Properties predicted by machine learning (not first-principles results):

Ba3SrGa (space group I4mm) / ML-r2SCAN / modulus of rigidity: 8.2 GPa
Bi2MnS4 (space group C2/m) / ML-r2SCAN / modulus of rigidity: 17.3 GPa
Mn4CoGe (space group P42/mmc) / ML-r2SCAN / modulus of rigidity: 62 GPa
Sr4CoRe2O12 (space group R-3m) / ML-r2SCAN+U / modulus of rigidity: 57 GPa
Ca2Ni5As2 (space group P41212, no. 92) / ML-r2SCAN / modulus of rigidity: 47.0 GPa
CaRuCuP2 (space group I-4m2, no. 119) / ML-r2SCAN / modulus of rigidity: 59 GPa
AlVSe4 (space group Cm, no. 8) / ML-r2SCAN+rVV10 / modulus of rigidity: 15.7 GPa
TiCoB (space group P-62m, no. 189) / ML-r2SCAN / modulus of rigidity: 176 GPa
Sc4AsTe2S (space group P2/m, no. 10) / ML-r2SCAN / modulus of rigidity: 51 GPa
KMgGaTeAs2 (space group P63/m) / ML-r2SCAN+rVV10 / modulus of rigidity: 14.7 GPa
Zr2Ta3B4Ru11 (space group P422, no. 89) / ML-r2SCAN / modulus of rigidity: 152 GPa
Al4Fe2Ru3O18 (space group R-3m, no. 166) / ML-r2SCAN / modulus of rigidity: 105 GPa
La2Rh3IrGa4 (space group P-4m2, no. 115) / ML-r2SCAN / modulus of rigidity: 38.8 GPa
BaSr4Te3Ge7 (space group P-6m2) / ML-r2SCAN / modulus of rigidity: 20.5 GPa
Ca6In2SiNiGe3 (space group I4mm) / ML-r2SCAN / modulus of rigidity: 30.6 GPa
Mg2Zr3BeAl3Mo3N12 (space group P-1) / ML-r2SCAN / modulus of rigidity: 165 GPa